Surrogate-model predictions

compound; functional; remark; result
FeRh(100) (Pm-3m)/Ta2Ni(110) (I4/mcm) interface; estimated r2SCAN+rVV10; -; work of interfacial separation 4.76 J m⁻²
Sc3InN(100) (Pm-3m)/MoO2(001) (P42/mnm) interface; estimated r2SCAN+rVV10; -; work of interfacial separation 3.06 J m⁻²
Nb(110) (Im-3m)/V2MoO8(010) (Cmm2) interface; estimated r2SCAN+rVV10; this method failed a lab check: work of separation; work of interfacial separation 3.95 J m⁻²
Cmcm HfTe5(010) on R-3m RbLuS2(0001); estimated r2SCAN+rVV10; this method failed a lab check: work of separation; work of interfacial separation 0.37 J m⁻²
P4/mmm PdHg(110) on C2/c Pd5B2(100); estimated r2SCAN+rVV10; -; work of interfacial separation 2.46 J m⁻²
Mo3Ge(100) (Pm-3n)/SrSe(100) (Fm-3m) interface; estimated r2SCAN+rVV10; this method failed a lab check: work of separation; work of interfacial separation 1.11 J m⁻²
MoP(10-11) (P-6m2)/ThRh3(100) (Pm-3m) interface; estimated r2SCAN+rVV10; -; work of interfacial separation 4.51 J m⁻²
Hf(0001) (P63/mmc)/WSe2(0001) (P63/mmc) interface; estimated r2SCAN+rVV10; this method failed a lab check: work of separation; work of interfacial separation 1.86 J m⁻²
Cu(111) (Fm-3m)/Zr(10-11) (P63/mmc) interface; estimated r2SCAN+rVV10; -; work of interfacial separation 3.61 J m⁻²
HfIr3(110) (Pm-3m)/Ir3Si(110) (I4/mcm) interface; estimated r2SCAN+rVV10; -; work of interfacial separation 5.31 J m⁻²
Ba3SnO(100) (Pm-3m)/YGe3(010) (Cmcm) interface; estimated r2SCAN+rVV10; -; work of interfacial separation 1.48 J m⁻²
Fm-3m TaN(100) on I-4 ZnGa2Te4(100); estimated r2SCAN+rVV10; this method failed a lab check: work of separation; work of interfacial separation 0.75 J m⁻²
P-62m Pt2Ge(11-21) on P-62m Pd2Si(11-21); estimated r2SCAN+rVV10; -; work of interfacial separation 3.19 J m⁻²
Fd-3m Bi2Ru2O7(100) on P42/mnm MoO2(001); estimated r2SCAN+rVV10; -; work of interfacial separation 2.55 J m⁻²
LaFeO3(100) (Pnma)/Mg2Si(110) (Fm-3m) interface; estimated r2SCAN+rVV10; -; work of interfacial separation 1.65 J m⁻²
TiAl(101) on Zr-ended SrZrO3(010) (orthorhombic perovskite structure); estimated r2SCAN+rVV10; this method failed a lab check: a work of adhesion's change between two substrates; work of separation (WoS) 1.56 J m⁻²